the CuAu(101)/spinel-type MgGa2O4(001) interface was studied in ML-r2SCAN+rVV10 with HSE06 band edges, where its electron barrier equals 1.9 eV.
Within ML-RPBE, a (1 1 4)-oriented surface of La-Ni-Zn compound La2NiZn3 (#25) is found to have an adsorption energy of H by RPBE of -0.5 eV.
Within ML-HSE06 + SOC, the Hg0.125Zn0.6875Cd0.1875S0.3125Se0.6875/SiGe (65.625% Ge) interface, coherently strained to (001)-oriented Si (remark: this method failed a lab check) is found to have an electron barrier from the first layer into the second of 0.3 eV.
the Hf3 N12 Sc1 Ti3 Zr3(30-32) surface (#191) was studied in ML-RPBE, where its adsorption energy of H by RPBE equals -0.9 eV.
Within ML-HSE06 + SOC, the In0.1875Al0.75Ga0.0625As/InGaAs (6.25% In) interface, coherently strained to (001)-oriented InP (remark: this method failed a lab check) is found to have an electron barrier from the first layer into the second of -0.6 eV.
Within ML-HSE06 with spin-orbit coupling where it matters, averaged at 300 K, over all directions, Ga4SbTe2AsS (C2) (carriers: holes) is found to have a mean hole mass in HSE06 of 0.4 mₑ.
ML PtSe2 in contact with Ni(111) was studied in ML-r2SCAN+rVV10 with HSE06 band edges (remark: this method failed a lab check), where its electron barrier equals 1.1 eV.
Within ML-DFT (r2SCAN), a neutral bismuth vacancy (VBi) in Bi1 Ge5 Nb1 O7 Se4 Sr1 (#163) (μ_Bi at the Bi-rich limit) is found to have a defect formation energy of 2.4 eV.
Within ML-r2SCAN+rVV10, non-crystalline Al34Si16Se50 (at.%) (remark: a learned potential made the glass) is found to have a density of 3.5 g/cm³.
Within ML-r2SCAN+rVV10 with HSE06 band edges, the Fe(110)/rock salt-type LiF(001) interface is found to have an electron barrier of 5.7 eV.
Within ML-r2SCAN+rVV10, monolayer SnSe on NiSi2(110) is found to have a unrelaxed work of separation of 0.7 J/m².
Au(001) on SnO(001) (litharge structure) was studied in ML-r2SCAN+rVV10 with HSE06 band edges, where its electron barrier equals -0.3 eV.
the LaSF(001)/Si(100) interface was studied in ML-r2SCAN+rVV10 with HSE06 band edges, where its valence offset (film less substrate) equals -2.1 eV.
Within ML-hybrid DFT (HSE06), fluorine replacing oxygen (FO) in La2Zr2O7 (lanthanum zirconium oxide) (#12) (remark: further charges may be stable) is found to have a transition level above valence band (+1/0) of 5.1 eV.
Within ML-DFT (r2SCAN), a (1 1 0)-oriented surface of Sc-Pd-Pt-Al compound ScPdPtAl (#216) is found to have a work function of 4.0 eV.
Within ML-DFT (r2SCAN), a (0001)-oriented surface of Ta2Ru3Ge (tantalum ruthenium germanide) (#166) is found to have a surface energy of 2.2 J/m².